A fitted model's guesses for real and hypothetical materials (not calculations):

Compound, Space group, Case, Method, Surface energy [J/m²]
La6Sn6C8Cl9(0001), "P-3m1, #164", -, ML-r2SCAN, 0.03
Hf6Al2S(100), "Fm-3m, #225", -, ML-r2SCAN, 1.73
ONi2Ge2(101), "I4/mmm, #139", -, ML-r2SCAN, 0.73
CuCdZnTe3(021), "Cm, #8", -, ML-r2SCAN+rVV10, 0.46
SrIn4Pb5(115), "P4/mmm, #123", -, ML-r2SCAN, 0.35
CuBe2BS4(031), "Pmc21, #26", -, ML-r2SCAN, 0.54
TiPdIrSi(100), "F-43m, #216", -, ML-r2SCAN, 1.66
Pb3Ta4O13(11-20), "R3m, #160", -, ML-r2SCAN, 1.01
EuCu2Sn2(001), "C2/m, #12", -, ML-r2SCAN, 0.89
ZnAu2O4(201), "Pnma, #62", -, ML-r2SCAN+rVV10, 1.09
Ba2CuGa, P3m1, (11-22) surface, ML-r2SCAN, 0.38
BiIr2O6, P6222, (10-10) surface, ML-r2SCAN, 1.14